Learned estimates of DFT results.

formula & space group & method & result \\
\hline
K2TeO3 (potassium tellurite) & C2/m & ML-DFT-r2SCAN & clamped-ion permittivity ε_∞ computed with the r2SCAN functional 2.7 \\
KCrAs2O7 & C2/m & ML-DFT-r2SCAN & electronic part of the relative permittivity (ε_el) 3.3 \\
Na3In6Sn3Au3O17 & C2/c & ML-DFT-r2SCAN & clamped-ion permittivity ε_∞ computed with the r2SCAN functional 4.7 \\
C8H8N2O4 & P-1 & ML-DFT-HSE06 & electronic part of the relative permittivity (ε_el) 2.9 \\
Ba6P3N & R-3 & ML-DFT-r2SCAN & electronic part of the relative permittivity (ε_el) 6.6 \\
CaBe2Sb2 & P-3m1 & ML-r²SCAN and r²SCAN+rVV10 & electronic part of the relative permittivity (ε_el) 11 \\
ZnIn2SiN4 & F-43m & ML-r²SCANh & electronic part of the relative permittivity (ε_el) 5.7 \\
Al2SbAs & Pmn2_1 & ML-DFT-HSE06 & electronic part of the relative permittivity (ε_el) 9 \\